# Output of a DFT surrogate for possibly hypothetical materials (not first-principles results)

Crystal, Space group, Case, Theory, Result
F4O3, "I41/amd, no. 141", (101) facet, ML-r2SCAN meta-GGA, Ead of C using r²SCAN 4.07 eV
Ir7Tm, "Fm-3m, no. 225", (111) facet, ML-r2SCAN meta-GGA, r2SCAN-calculated adsorption energy E_ads for NH3 -1.32 eV
AlAuZr, "F-43m, no. 216", (311) facet, ML-RPBE, RPBE ΔE_ads(*C) 1.60 eV
Ga2Ca2BaGe2, "Immm, no. 71", (013) facet, an ML model of the study of adsorption in HSE06+D4 (starting from r2SCAN's structures), ΔE_H* (HSE06+D4) -0.44 eV
CaB5O8, "F-43m, no. 216", (100) facet, ML-RPBE, RPBE ΔE_ads(*O) 0.47 eV
Al2HfUN4, "Pmn21, no. 31", (110) facet, ML-r2SCAN meta-GGA, Ead of Cl using r²SCAN -2.76 eV
AgPtBa2, "P63/mmc, no. 194", (0001) facet, an ML model of the study of adsorption in HSE06+D4 (starting from r2SCAN's structures), ΔE_O* (HSE06+D4) -1.29 eV
BiCu3S4, "P-43m, no. 215", (100) facet, "ML-BEEF-vdW, on RPBE's structures", H adsorption energy (BEEF-vdW) -0.28 eV
V5Si5Se4S, "Pnma, no. 62", (101) facet, an ML model of the study of adsorption in HSE06+D4 (starting from r2SCAN+rVV10's structures), ΔE_S* (HSE06+D4) -1.81 eV
Ca3CuO4, Cmmm, (201) surface, ML-RPBE, NH2 adsorption energy (RPBE) 0.48 eV
NiMo3, "P63/mmc, no. 194", (10-10) facet, ML-RPBE, RPBE ΔE_ads(*H) -0.65 eV
Sr2Ge2Mg, "Cmc21, no. 36", (310) facet, ML-RPBE, RPBE ΔE_ads(*H) -0.39 eV